| Compound | Space group | Functional | Birefringence |
|---|---|---|---|
| Cs₈SnSb₄ | #227 | ML-r²SCAN and r²SCAN+rVV10 | 0.008 |
| Sr₃HfTl₂O₉ | #5 | ML-r²SCAN+U and HSE06 | 0.078 |
| Ba3Sr9Y4O16F4 | P422 | ML-r²SCAN | 0.011 |
| CdAs₂Se₂Te₂ | #5 | ML-HSE | 0.865 |
| Li₈TaTe₆ | #2 | ML-HSE06, on the structure from r²SCAN, of the electrons alone, at long wavelengths | 0.116 |
| Co2InSnO6 | R3 | ML-r²SCAN+U and HSE06 | 0.053 |
| CaBiO(TaO₄) | #2 | ML-HSE | 0.084 |
| Rb₂NaScBi₂ | #72 | ML-HSE | 0.391 |
| K₂CaGeO₄ | #12 | ML-r²SCAN, of the electrons alone, at long wavelengths | 0.033 |
| TiNb₂MoO₆ | #146 | ML-r²SCAN+U and HSE06 | 0.155 |
| RaCu2O4 | I41/a | ML-r²SCAN and HSE06 | 0.628 |
| Co3Zn3Ge2SbO14 | P321 | ML-HSE | 0.098 |
| Zn2Fe(AsS4)2 | P-1 | ML-r²SCAN+U and HSE06 | 0.311 |
| Ba₃AlTaO₇ | #107 | ML-HSE | 0.036 |
| KNd₂RuO₆ | #14 | ML-HSE | 0.114 |
| CsBiSe₂ | #2 | ML-HSE | 0.486 |